# Machine-learning estimates for materials that may not exist (not simulated directly)

an ML model of the study of adsorption in HSE06+D4 (starting from r²SCAN's structures) run on TiSn₂ (space group #70), (311) face finished: energy of adsorption of OH from the D4-corrected HSE06 hybrid functional = -1.59 eV
ML-r2SCAN run on Y₂Mg₃Ag₉ (space group #21), (100) face finished: energy of hydrogen adsorption with the regularized-restored SCAN (r²SCAN) functional = -0.47 eV